# Estimates from a network trained on simulations

C2Hf2Ti (20-1) (space group C2/m) by an ML model of the study of adsorption in HSE06+D4 (starting from r2SCAN's structures) => S* adsorption energy ΔE_ads (hybrid DFT, HSE06+D4) -3.55 eV
CdS6F2 (space group C2/m) by ML-r2SCAN+rVV10 => elastic shear modulus 9.5 GPa
GaAs0.375Sb0.625/AlAs on GaSb(001) by ML-HSE06 + SOC (remark: this method failed a lab check) => conduction band offset ΔE_c (positive if lower in GaAs0.375Sb0.625) 0.24 eV
LuIr2(110)/BP(111)A stack, coincidence cell 3 by ML-r2SCAN+rVV10 with HSE06 band edges (remark: this method failed a lab check) => Schottky barrier Φ_n 1.07 eV
AsLaZr2 (10-13) (space group P63/mmc) by ML-DFT (r2SCAN) => E_surf 1.22 J/m2
In4NiPd2Ru2Sr8 (space group P-4m2) by ML-PBEsol + SOC => electrical resistivity at 300 K 59 uOhm cm
LaSi4Sr2 (110) (space group Immm) by ML-DFT (r2SCAN) => work function 3.07 eV
AlAs/In0.0625Al0.75Ga0.1875As, (001) orientation, at the in-plane lattice constant of Zn0.8125Mg0.1875Te by ML-HSE06 + SOC (remark: this method failed a lab check) => conduction band offset ΔE_c (positive if lower in AlAs) 0.06 eV
AuIn2La3 (10-11) (space group P-3m1) by an ML model of the study of adsorption in HSE06+D4 (starting from r2SCAN's structures) => S* adsorption energy ΔE_ads (hybrid DFT, HSE06+D4) -3.17 eV
In0.6875Ga0.3125As0.8125Sb0.1875/Al0.25Ga0.75Sb on In0.75Al0.25As(001) by ML-HSE06 + SOC (remark: this method failed a lab check) => valence band offset ΔE_v (positive if lower in Al0.25Ga0.75Sb) -0.40 eV
LiCuMnO4 (space group Imma) by ML-hybrid DFT (HSE06) => predicted band gap 2.05 eV
AgHg3Pt6Rh2 (space group Pmmm) by ML-DFT (r2SCAN) => electrical resistivity at 300 K 18.9 uOhm cm
amorphous As8Ge5S87 by an ML model of a learned potential => mass density ρ_m 2.21 g/cm3
Cs6PdSn2 (space group R-3m) by ML-hybrid DFT (HSE06) => predicted band gap 0.15 eV
AlCu4GaSr (space group F-43m) by ML-DFT (r2SCAN) => plasma energy 5.05 eV
Si0.28125Ge0.71875/Ge on Si0.96875Sn0.03125(001) by ML-HSE06 + SOC (remark: this method failed a lab check) => conduction band offset ΔE_c (positive if lower in Si0.28125Ge0.71875) 0.13 eV